# Predictions of a model fitted to DFT for real and hypothetical materials

With ML-r2SCAN + spin-orbit coupling, we obtain for Li2TmInGe4O12 in P-1, no. 2 (remark: 4f levels left out) a r2SCAN-calculated gap including spin-orbit effects of 3.76 eV.
With ML-r2SCAN + spin-orbit coupling, we obtain for K2LaSc3SiSe9 in P2/m, no. 10 a r2SCAN-calculated gap including spin-orbit effects of 1.54 eV.
Calculations on RbScHgS3 in Cmcm, no. 63 with ML-r2SCAN + spin-orbit coupling yield a r2SCAN-calculated gap including spin-orbit effects of 2.12 eV.
Calculations on Rb2Sc2As2O7 in P-3m1 with ML-r2SCAN + spin-orbit coupling yield a r2SCAN-calculated gap including spin-orbit effects of 4.36 eV.
Calculations on AgOsF6 in R-3, no. 148 with ML-r2SCAN + spin-orbit coupling yield a r2SCAN-calculated gap including spin-orbit effects of 1.46 eV.
With ML-r2SCAN + spin-orbit coupling, we obtain for HgGePbBrClO2 in P-1, no. 2 a r2SCAN-calculated gap including spin-orbit effects of 2.34 eV.
Calculations on olivine-type sodium lutetium germanate with ML-r2SCAN + spin-orbit coupling yield a r2SCAN-calculated gap including spin-orbit effects of 4.23 eV.
Calculations on Ca5SnBr12 in C2/m, no. 12 with ML-r2SCAN + spin-orbit coupling yield a r2SCAN-calculated gap including spin-orbit effects of 3.56 eV.
Calculations on RbKSiO3 in C2/c, no. 15 with ML-r2SCAN + spin-orbit coupling yield a r2SCAN-calculated gap including spin-orbit effects of 4.41 eV.
Calculations on K3Sr2PaO6 in P1 with ML-r2SCAN + spin-orbit coupling yield a r2SCAN-calculated gap including spin-orbit effects of 3.60 eV.
With ML-r2SCAN + spin-orbit coupling, we obtain for K2PdP2 in Cmcm a r2SCAN-calculated gap including spin-orbit effects of 1.08 eV.
Calculations on Rb2ReOF5 in I4mm with ML-r2SCAN + spin-orbit coupling yield a r2SCAN-calculated gap including spin-orbit effects of 1.30 eV.
With ML-r2SCAN + spin-orbit coupling, we obtain for AcLaMg2Ga6S14 in P1, no. 1 a r2SCAN-calculated gap including spin-orbit effects of 2.94 eV.
With ML-r2SCAN + spin-orbit coupling, we obtain for Cd2Ga6HgTe12 in R3 a r2SCAN-calculated gap including spin-orbit effects of 0.85 eV.
Calculations on Sr2Sc2O5 in P4/mmm, no. 123 with ML-r2SCAN + spin-orbit coupling yield a r2SCAN-calculated gap including spin-orbit effects of 2.43 eV.
Calculations on Ba2TeO in R-3m, no. 166 with ML-r2SCAN + spin-orbit coupling yield a r2SCAN-calculated gap including spin-orbit effects of 1.74 eV.